compound; space group; case; method; remark; result
Ga2Rh4NiCr; P4/mmm; -; ML-r2SCAN; -; net magnetization 0.398 T
Li5KP2; P4/mmm; -; ML-r2SCAN+rVV10; -; net magnetic moment μ 0.000 μB/atom
MnTl6Te4; P63mc; T/K = 300; ML-r2SCAN+rVV10; -; median lifetime of heat-carrying phonons 8.6 ps
a-Al0.87Si0.07Ca0.06O1.505; -; -; ML-r2SCAN+rVV10; a learned potential made the glass; average cation CN 4.63